Estimated by a model fitted to DFT

Task: estimate the surrogate r2SCAN+rVV10 result for Pm-3m TiRe(110) on P3121 B2O3(01-11) (remark: this method failed a lab check: work of separation).
Answer: work of separation 1.17 J/m²

Task: estimate the surrogate r2SCAN+rVV10 result for cubic zinc sulfide (100) covered by cubic barium fluoride (111).
Answer: work of separation 0.7 J/m²

Q: What does surrogate r2SCAN+rVV10 give for monoclinic tantalum diantimonide (10-1) covered by trigonal platinum diselenide (0001)?
A: The work of separation is 0.39 J/m².

Task: estimate the surrogate r2SCAN+rVV10 result for cubic indium antimonide (100) covered by CsCl-type NdCd(111) (remark: this method failed a lab check: work of separation).
Answer: work of separation 2.05 J/m²

Task: estimate the surrogate r2SCAN+rVV10 result for cubic silver oxide (110) covered by cubic zirconium oxysulfide (110).
Answer: work of separation 1.34 J/m²

Q: What does surrogate r2SCAN+rVV10 give for L12 VRh3(100) covered by cubic MgPd(110)?
A: The work of separation is 3.46 J/m².

Q: What does surrogate r2SCAN+rVV10 give for Im-3m W(110) on I41/a BaWO4(101) (remark: this method failed a lab check: work of separation)?
A: The work of separation is 0.66 J/m².

Q: What does surrogate r2SCAN+rVV10 give for trigonal SrMg2Sb2(0001) covered by cubic strontium chloride (111)?
A: The work of separation is 0.58 J/m².

Q: What does surrogate r2SCAN+rVV10 give for P63/mmc Ru(10-10) on R-3m KYS2(10-14) (remark: this method failed a lab check: work of separation)?
A: The work of separation is 2 J/m².

Task: estimate the surrogate r2SCAN+rVV10 result for Ca(111) on LaScO3(010) (orthorhombic perovskite structure) (remark: this method failed a lab check: a work of adhesion's change between two substrates).
Answer: work of separation 1.82 J/m²

Q: What does surrogate r2SCAN+rVV10 give for Fm-3m KF(100) on I-42d MgSiAs2(001)?
A: The work of separation is 0.17 J/m².

Q: What does surrogate r2SCAN+rVV10 give for cubic silicon(110) covered by cubic ZrRh3(110) (remark: this method failed a lab check: work of separation)?
A: The work of separation is 4.87 J/m².

Task: estimate the surrogate r2SCAN+rVV10 result for rhombohedral PdCoO2(0001) covered by cubic lutetium monosulfide (100).
Answer: work of separation 4.93 J/m²

Q: What does surrogate r2SCAN+rVV10 give for orthorhombic distrontium silicide (001) covered by hexagonal neodymium(0001) (remark: this method failed a lab check: work of separation)?
A: The work of separation is 1.23 J/m².

Q: What does surrogate r2SCAN+rVV10 give for L12 NbIr3(111) covered by rhombohedral PtTe(0001)?
A: The work of separation is 2.14 J/m².

Q: What does surrogate r2SCAN+rVV10 give for monoclinic niobium ditelluride (10-1) covered by fcc copper(100)?
A: The work of separation is 1.18 J/m².